Neural-network predictions for materials that may not exist (not calculations)

* tetragonal B₂CNi₂U [I4/mmm, No. 139]: ML-r2SCAN bulk modulus B_0 203 GPa
* film of tetragonal OsAl₂(001) on monoclinic HfO₂(101̄): ML-r2SCAN+rVV10 with HSE06 band edges valence-band edge of OsAl₂ above that of HfO₂ 3.73 eV